Compound; Functional; Remark; Result
junction between ZnS₀.₂₅Te₀.₇₅ and In₀.₃₁₂₅Ga₀.₆₈₇₅As, (001) orientation, at the in-plane lattice constant of InP; ML-HSE06 + SOC; this method failed a lab check; VBO (ZnS₀.₂₅Te₀.₇₅ − In₀.₃₁₂₅Ga₀.₆₈₇₅As) -0.24 eV
In0.4375Ga0.5625As/InP on AlP0.6875Sb0.3125(001); ML-HSE06 + SOC; this method failed a lab check; VBO (In₀.₄₃₇₅Ga₀.₅₆₂₅As − InP) 0.45 eV
junction between Al₀.₁₂₅Ga₀.₈₇₅Sb and In₀.₅₆₂₅Al₀.₄₃₇₅As, (001) orientation, at the in-plane lattice constant of ZnSe₀.₂₅Te₀.₇₅; ML-HSE06 + SOC; this method failed a lab check; VBO (Al₀.₁₂₅Ga₀.₈₇₅Sb − In₀.₅₆₂₅Al₀.₄₃₇₅As) 0.94 eV
junction between InAs and Al₀.₂₅Ga₀.₇₅Sb, (001) orientation, at the in-plane lattice constant of AlAs₀.₅₅Sb₀.₄₅; ML-HSE06 + SOC; this method failed a lab check; VBO (InAs − Al₀.₂₅Ga₀.₇₅Sb) -0.60 eV
AlSb/Zn0.9375Cd0.0625Te on GaSb(110); ML-HSE06 + SOC; this method failed a lab check; VBO (AlSb − Zn₀.₉₃₇₅Cd₀.₀₆₂₅Te) 0.44 eV
GaAs0.5Sb0.5/In0.6875Al0.25Ga0.0625As on GaAs(110); ML-HSE06 + SOC; this method failed a lab check; VBO (GaAs₀.₅Sb₀.₅ − In₀.₆₈₇₅Al₀.₂₅Ga₀.₀₆₂₅As) 0.48 eV
junction between AlAs₀.₆₈₇₅P₀.₃₁₂₅ and MgS, (001) orientation, at the in-plane lattice constant of GaAs; ML-HSE06 + SOC; this method failed a lab check; VBO (AlAs₀.₆₈₇₅P₀.₃₁₂₅ − MgS) 2.16 eV
junction between In₀.₃₇₅Ga₀.₆₂₅Sb and InAs₀.₈₇₅Sb₀.₁₂₅, (001) orientation, at the in-plane lattice constant of AlAs₀.₂₅Sb₀.₇₅; ML-HSE06 + SOC; this method failed a lab check; VBO (In₀.₃₇₅Ga₀.₆₂₅Sb − InAs₀.₈₇₅Sb₀.₁₂₅) 0.61 eV
junction between InAs and In₀.₃₇₅Al₀.₆₂₅P₀.₁₂₅Sb₀.₈₇₅, (001) orientation, at the in-plane lattice constant of InAs; ML-HSE06 + SOC; this method failed a lab check; VBO (InAs − In₀.₃₇₅Al₀.₆₂₅P₀.₁₂₅Sb₀.₈₇₅) -0.39 eV
junction between Al₀.₆₈₇₅Ga₀.₃₁₂₅N and In₀.₁₂₅Al₀.₇₅Ga₀.₁₂₅N, (101̄0) orientation, at the in-plane lattice constant of GaN; ML-HSE06 + SOC; this method failed a lab check; VBO (Al₀.₆₈₇₅Ga₀.₃₁₂₅N − In₀.₁₂₅Al₀.₇₅Ga₀.₁₂₅N) -0.04 eV
In0.1875Ga0.8125As0.625Sb0.375/AlSb on InP(001); ML-HSE06 + SOC; this method failed a lab check; VBO (In₀.₁₈₇₅Ga₀.₈₁₂₅As₀.₆₂₅Sb₀.₃₇₅ − AlSb) -0.05 eV
junction between GaAs₀.₈₇₅Sb₀.₁₂₅ and AlAs, (001) orientation, at the in-plane lattice constant of In₀.₆₈₇₅Al₀.₃₁₂₅P; ML-HSE06 + SOC; this method failed a lab check; VBO (GaAs₀.₈₇₅Sb₀.₁₂₅ − AlAs) 0.71 eV